Estimates for ideal, clean interfaces

When tetragonal WSi2(001) deposited on cubic YZn(100) is calculated with estimated r2SCAN+rVV10, the work of separation per unit area is 3.84 J/m2.